Estimates, from a fitted model

For each compound: ML-estimated bandgap [eV]; ML-estimated thermal conductivity κ [W/(cm K)]; ML-estimated Debye temperature [K]
Ba2ZnMoO5.7S0.3 = 2.38 0.023 370
NaMgInGa2S6 = 3.27 0.015 266
Hf0.67Ti0.33Se2 = 0.43 0.029 200
HoBi2BrS4 = 1.39 0.0063 206
CoMn(VO4)2 = 1.23 0.028 468
Be0.24Zn0.76Te = 2.62 0.068 245
P-1 Li6As2C9O2 = 2.72 0.042 334
Ga0.05B0.95N = 5.56 0.66 1229
Ru0.3H1.7 = 4.56 0.035 390
EuCu2SnSe3.6O0.4 = 1.53 0.009 203
Ca0.6Hg0.4V2O6 = 2.48 0.020 361
Ta1.8V0.2Tl4Se11 = 1.13 0.0048 127
Ca0.6CrB2Pb5.4O12 = 2.29 0.010 231
LiAl0.97Ga0.03O2 = 7.59 0.10 719
NaGa5Ni2S10 = 1.88 0.028 290
GdIn(SbO4)2 = 3.49 0.053 419